(110) monoclinic Mn2Sr2GeO8 surface (C2/m, No. 12), from the bulk band edges by ML-r2SCAN+U => ionization potential (IP) 5.26 eV
rhombohedral Y2S3 (yttrium sulfide) (R-3, No. 148), (0001) surface, from the bulk band edges by ML-DFT-r2SCAN => ionization potential (IP) 5.32 eV
(112) monoclinic SiTeS surface (C2/m, No. 12), from the bulk band edges by ML-r2SCAN+rVV10 => ionization potential (IP) 5.58 eV
monoclinic Mg2P2O7 (magnesium pyrophosphate) (C2/m, No. 12), (110) surface, from the bulk band edges by ML-DFT-HSE06 => ionization potential (IP) 8.62 eV
CaRuO3 (C2/c), (11-1) surface, from the bulk band edges by ML-DFT-r2SCAN => ionization potential (IP) 4.59 eV
(100) triclinic ReNb7Ta7RhO40 surface (P1, No. 1), from the bulk band edges by ML-DFT-HSE06 => ionization potential (IP) 8.24 eV
(10-11) hexagonal MoCoN2 surface (P63/mmc, No. 194), from the bulk band edges by ML-DFT-r2SCAN => ionization potential (IP) 4.53 eV
(110) monoclinic Al4ZnO7 surface (C2/c, No. 15), from the bulk band edges by ML-DFT-r2SCAN => ionization potential (IP) 7.12 eV